Machine-learning estimates for real and hypothetical materials (not calculations)

With ML-r2SCAN+rVV10, we obtain for Zr<sub>0.69</sub>Hf<sub>0.31</sub>O<sub>1.455</sub>N<sub>0.364</sub> glass (remark: a learned potential made the glass) a ΔE<sub>f</sub> of -3.2 eV atom⁻¹.

Calculations on BaCuNpSe<sub>3</sub> (space group P2<sub>1</sub>/m, #11) with ML-G0W0 with spin-orbit coupling yield an estimated E<sub>gap</sub> of 1.1 eV.

With ML-r²SCAN, we obtain for AlCsMnPd<sub>5</sub> (space group F-43m, #216) an electrical resistivity at 300 K of 31 uOhm cm.

With ML-r²SCAN, we obtain for GeMg<sub>2</sub>O<sub>4</sub> (space group P4<sub>1</sub>22, #91) (remark: without LO-TO splitting) an ω<sub>max</sub>(Γ) of 738 cm^-1.

With ML-r2SCAN+rVV10, we obtain for FI<sub>2</sub>Sb (space group P-1, #2) a formation energy from the elements of -1.0 eV atom⁻¹.

Calculations on Mg<sub>2</sub>O<sub>6</sub>TaV (space group P2<sub>1</sub>/m, #11) with ML-r2SCAN+U yield a formation energy from the elements of -3.0 eV atom⁻¹.

Calculations on CsF<sub>9</sub>O<sub>2</sub>W<sub>2</sub> (space group P2/c, #13) with ML-r2SCAN+rVV10 yield an effective hole mass of 21 m₀.

Calculations on (Ta<sub>2</sub>O<sub>5</sub>)<sub>0.325</sub>(TiO<sub>2</sub>)<sub>0.636</sub>(SrO)<sub>0.04</sub> glass with ML-r2SCAN+rVV10 (remark: a learned potential made the glass) yield a ΔE<sub>f</sub> of -3.2 eV atom⁻¹.